All results below come from a machine-learned surrogate that estimates what the named method would give; none is a calculation or measurement. Some random noise has been added.

System: the Zn interstitial in the interfacial region of Pd2Ge/Si (111) (remark: an idealized interface); functional: ML-DFT-r2SCAN; segregation energy (negative when the best interface site is more stable than a site inside the semiconductor): -2.47 eV.
Here the binding energy (positive if they attract) (between neutral defects) for a Se–Hf defect pair (SeGe–HfGe) in zinc-blende SiGe (ordered mixed crystal) is given by ML-DFT-HSE06 as 1.0 eV.
ML-DFT-r2SCAN interfacial dopant segregation energy for Ge substituting for Si at an interface site in the BaGe6 (relaxed from COD 4341768)/Si (110) stack (remark: an idealized interface): about 0.0 eV.
For the V_O-S_i complex in C-type Y2O3, the ML-DFT-HSE06 binding energy Eb (energy released on pairing) for neutral defects is about 8.0 eV.
ML-DFT-r2SCAN | the interface between Pd (001) and Pd-terminated PdCoO2 (0001) (delafossite structure) containing 4.9 Cl atoms per square nanometre (remark: not checked against measurements) | interfacial work of separation (both surfaces relaxed, impurity retained by the one that binds it more strongly) | about 0.4 J/m^2
Density functional theory with ML-DFT-r2SCAN puts the segregation energy (best interface site versus semiconductor bulk, negative values favour pile-up) for an interstitial Zr atom located at the Si (001)/a-CaO boundary (remark: an idealized interface; a learned potential made the glass) at -4.4 eV.
What does ML-DFT-r2SCAN give for the interfacial dopant segregation energy of Sb substituting for Ge located at the Ge (001)/Ca5Si3 (relaxed from COD 1525743) boundary (remark: an idealized interface)? -1.9 eV.
We report the ML-r2SCAN+rVV10 relaxed adhesion energy (work per area to split the interface, minimized over which surface keeps the impurity) for the interface between Sn (100) and ZrO2 (210) (polar orthorhombic hafnia structure) containing 7.8 B atoms per square nanometre (remark: this method failed a lab check: a work of adhesion's change between two substrates) as 0.49 J/m^2.
ML-DFT-HSE06 puts the Eb (neutral pair from neutral constituents, > 0 is attractive) for a vacancy of O next to interstitial W in rhombohedral LaAlO3 (R-3c) at about 2.9 eV.
In the ML-r2SCAN+rVV10 description of Ta2B (101) (CuAl2 structure) coated with Nb (110), with Zr impurities at 1.1e15 cm⁻² at the boundary (remark: this method has passed no lab check, and failed one on pairs that react), the work of adhesion (energy per area to part the interface into relaxed surfaces, leaving the impurity where the energy is lower) is 3.3 J/m^2.
If you need the segregation energy (negative when the best interface site is more stable than a site inside the semiconductor) for an interface between ZrC and Si (110) containing a substitutional Zn atom (remark: an idealized interface), ML-DFT-r2SCAN gives -1.43 eV.
Q: What is the ML-r2SCAN+rVV10 relaxed separation energy per unit area for Cu (111) deposited over Cl at 2.8 atoms per nm² on HfGeO4 (001) (scheelite structure) (remark: this method failed a lab check: a work of adhesion's change between two substrates)? A: about 0.6 J/m^2.
The ML-r2SCAN+rVV10 number for the relaxed separation energy per unit area of an overlayer of Ru (0001) on YF3 (001) (β-YF3 structure) with 0.43 ML of S at the buried interface (remark: this method failed a lab check: a work of adhesion's change between two substrates) is 0.60 J/m^2.
ML-r2SCAN+rVV10 | W (110)/ZrO2 (101) (tetragonal zirconia structure) with O at a coverage of 0.40 ML between film and substrate (remark: this method failed a lab check: a work of adhesion's change between two substrates) | work of separation after relaxation | about 1.5 J/m^2
Property: neutral-pair binding energy; system: the nearest-neighbour pair of an added Cu atom on top of the layer and substitutional Zn on the Te site in 1L MoTe2; ML-DFT-HSE06 value: 1.1 eV.
The ML-DFT-r2SCAN value of the interfacial work of separation (both surfaces relaxed, impurity retained by the one that binds it more strongly) for TiN (001) bonded to ZrO2 (210) (polar orthorhombic hafnia structure) with S impurities at 1.1e15 cm⁻² in between (remark: not checked against measurements) is about 0.3 J/m^2.
With ML-DFT-r2SCAN, the bulk-to-interface transfer energy (dopant energy at the best interface site minus that in the semiconductor) for Se on a host lattice site sitting between the Ti2Cu3 film and the Si (001) surface (remark: an idealized interface) is -2.5 eV.
